Surrogate-model predictions

Within ML-estimated r²SCAN+rVV10, hexagonal lanthanum (0001) on top of rubidium bromide (110) (remark: this method failed a lab check: work of separation) is found to have a work of separation (WoS) of 0.46 J/m2.
BaPdS2 (010) on top of strontium zinc oxide (001) was studied in ML-estimated r²SCAN+rVV10, where its work of separation (WoS) equals 1.21 J/m2.
Within ML-estimated r²SCAN+rVV10, titanium aluminum carbide 312 (0001) on top of sodium (100) is found to have a work of separation (WoS) of 1.21 J/m2.
Within ML-estimated r²SCAN+rVV10, Immm Nb3B4(001) on Cmcm Ca3VN3(100) (remark: this method failed a lab check: work of separation) is found to have a work of separation (WoS) of 1.26 J/m2.
nickel monoboride (111) on top of copper germanide (001) was studied in ML-estimated r²SCAN+rVV10, where its work of separation (WoS) equals 2.39 J/m2.
Within ML-estimated r²SCAN+rVV10, P-6m2 WC(10-10) on Fm-3m Ag(110) is found to have a work of separation (WoS) of 2.41 J/m2.
Within ML-estimated r²SCAN+rVV10, Ga(010) on K-ended KMgF3(001) (cubic perovskite structure) (remark: this method failed a lab check: a work of adhesion's change between two substrates) is found to have an interfacial cleavage energy of 0.3 J/m2.
Within ML-estimated r²SCAN+rVV10, P21/c NdPO4(010) on R-3 TiNb3O6(10-11) is found to have a work of separation (WoS) of 1.25 J/m2.
YGe (001) on top of lead sulfide (111) was studied in ML-estimated r²SCAN+rVV10 (remark: this method failed a lab check: work of separation), where its work of separation (WoS) equals 1.43 J/m2.
Within ML-estimated r²SCAN+rVV10, holmium arsenide (100) on top of lithium hydroxide (001) (remark: this method failed a lab check: work of separation) is found to have a work of separation (WoS) of 0.47 J/m2.
Within ML-estimated r²SCAN+rVV10, NbAu2 (10-11) on top of β-W (110) is found to have a work of separation (WoS) of 4.4 J/m2.
Within ML-estimated r²SCAN+rVV10, Fm-3m Ir(100) on Pm-3m TiTc(110) is found to have a work of separation (WoS) of 6.19 J/m2.